I4/mmm Ba2ZnN2(001) on F-43m YPtSb(110) by ML-r2SCAN+rVV10 with HSE06 band edges -> valence band step from YPtSb to Ba₂ZnN₂ -1.0 eV
P-4m2 Ga₂AsP(100) [zincblende (110)] on a Pnnm RuP₂(101) substrate by ML-r2SCAN+rVV10 with HSE06 band edges -> valence band step from RuP₂ to Ga₂AsP -0.1 eV